Surrogate-model predictions

When TiB2 (10-12) [P6/mmm]/PdSe2 (001) [Pbca] is calculated with ML-predicted r2SCAN+rVV10 (remark: this method failed a lab check: work of separation), the work of separation per unit area is 2.71 J m-2.

When CdO (100) [Fm-3m]/Bi2O2S (110) [Pnnm] is calculated with ML-predicted r2SCAN+rVV10, the work of separation per unit area is 0.61 J m-2.

We ran ML-predicted r2SCAN+rVV10 on ZnGa2O4 (100) [Fd-3m]/BaZrO3 (100) [Pm-3m] and found that its work of separation per unit area is 1.87 J m-2.

When P63/mmc TiSe(10-10) on P63mc CuI(10-10) is calculated with ML-predicted r2SCAN+rVV10 (remark: this method failed a lab check: work of separation), the work of separation per unit area is 0.51 J m-2.